A fitted model's guesses for real and hypothetical materials (not first-principles results):

Crystal & Functional & Remark & Young's modulus [GPa] \\
\hline
amorphous W$_{63}$Al$_{21}$Ti$_{16}$ & ML-r²SCAN & a learned potential made the glass; the modulus is about 15% above a fully relaxed glass's & 185 \\